Properties predicted by machine learning for known or invented materials

We ran ML-r²SCAN on monoclinic Mg$_{2}$Cr$_{2}$Co$_{4}$Ni$_{2}$Sb$_{7}$ (P2$_{1}$/m, no. 11) and found that its compression modulus is 92 GPa.
We ran ML-r²SCAN on monoclinic Sc$_{2}$Ni$_{3}$Sn$_{2}$ (C2/m, no. 12) and found that its ω$_{p}$ is 3.4 eV.
When triclinic CaY$_{15}$CuIn$_{15}$O$_{48}$ (P1, no. 1) is calculated with ML-HSE, the predicted band gap is 2.0 eV.
When the orthorhombic CaScCrO$_{4}$(001) surface (Pnma, no. 62) is calculated with ML-r²SCAN, the E$_{vac}$ − E$_{VBM}$ is 4.7 eV.
We ran ML-r2SCAN+rVV10 on the Nb$_{2}$CS$_{2}$/ML HfSe$_{2}$ contact and found that its W$_{ad}$ (unrelaxed) is 0.3 J/m2.
When tetragonal Co$_{3}$RhIr$_{12}$ (P4/mmm, no. 123) is calculated with ML-r²SCAN, the predicted band gap is 0.0 eV.
We ran ML-r²SCAN on a substitutional Ni impurity at the Zn site (NiZn) in cubic zinc monosulfide (F$\bar{4}$3m, no. 216) (remark: further charges may be stable) and found that its transition level ε(−/0) measured from the VBM is 2.3 eV.
We ran ML-r²SCAN on monoclinic Ca$_{2}$CdH$_{6}$C$_{6}$O$_{12}$ (P2$_{1}$/c, no. 14) and found that its compression modulus is 46 GPa.